These calculated values have been blurred a little, so none is exact.

We report the approximate r²SCAN solute–vacancy binding energy E_b (E_b > 0 for attraction) for the ruthenium–vacancy pair moving on the tungsten sublattice in cubic W (tungsten) (No. 229, bcc) as 0.5 eV.
The approximate r²SCAN data give the solute–vacancy binding energy E_b (E_b > 0 for attraction) for the ruthenium–vacancy pair moving on the tantalum sublattice in cubic Ta (tantalum) (No. 229, bcc) as about 0.29 eV.
This section concerns Mg migration by the vacancy mechanism in Al (Fm-3m, fcc, on Al's site, paired with a vacancy of Al), whose solute–vacancy binding energy E_b (E_b > 0 for attraction) in approximate r²SCAN is -0.06 eV.
For the solute–vacancy binding energy E_b (E_b > 0 for attraction) for Sn migration by the vacancy mechanism in Pt (Fm-3m, fcc, on Pt's site, paired with a vacancy of Pt), the approximate r²SCAN value is about 0.15 eV.
With exchange and correlation described by approximate r²SCAN, the solute–vacancy binding energy E_b (E_b > 0 for attraction) for the platinum–vacancy pair moving on the copper sublattice in cubic Cu (copper) (No. 225, fcc) is 0.06 eV.
For reference, the approximate r²SCAN solute–vacancy binding energy E_b (E_b > 0 for attraction) for Ge migration by the vacancy mechanism in Mo (Im-3m, bcc, on Mo's site, paired with a vacancy of Mo) is about 0.45 eV.
Approximate r²SCAN | the silver–vacancy pair moving on the tantalum sublattice in cubic Ta (tantalum) (No. 229, bcc) | solute–vacancy binding energy E_b (E_b > 0 for attraction) | about 0.25 eV
Method: approximate r²SCAN; property: solute–vacancy binding energy E_b (E_b > 0 for attraction); structure: the vanadium–vacancy pair moving on the silver sublattice in cubic Ag (silver) (No. 225, fcc); value: about 0.0 eV.
The table lists the approximate r²SCAN solute–vacancy binding energy E_b (E_b > 0 for attraction) for the manganese–vacancy pair moving on the copper sublattice in cubic Cu (copper) (No. 225, fcc) as about 0.1 eV.
Entry for Ta migration by the vacancy mechanism in Ru (P63/mmc, hcp, on Ru's site, paired with a vacancy of Ru): approximate r²SCAN solute–vacancy binding energy E_b (E_b > 0 for attraction) = 0.11 eV.
Approximate r²SCAN solute–vacancy binding energy E_b (E_b > 0 for attraction) for the germanium–vacancy pair moving on the molybdenum sublattice in cubic Mo (molybdenum) (No. 229, bcc): about 0.45 eV.
For the gold–vacancy pair moving on the copper sublattice in cubic Cu (copper) (No. 225, fcc), the solute–vacancy binding energy E_b (E_b > 0 for attraction) at the approximate r²SCAN level of theory is about 0.14 eV.
For the solute–vacancy binding energy E_b (E_b > 0 for attraction) for the silicon–vacancy pair moving on the molybdenum sublattice in cubic Mo (molybdenum) (No. 229, bcc), the approximate r²SCAN value is 0.2 eV.
Our approximate r²SCAN estimate of the solute–vacancy binding energy E_b (E_b > 0 for attraction) for the titanium–vacancy pair moving on the iridium sublattice in cubic Ir (iridium) (No. 225, fcc) is about -0.2 eV.
In this work, the solute–vacancy binding energy E_b (E_b > 0 for attraction) for Ag migration by the vacancy mechanism in Rh (Fm-3m, fcc, on Rh's site, paired with a vacancy of Rh) at the approximate r²SCAN level is about 0.2 eV.
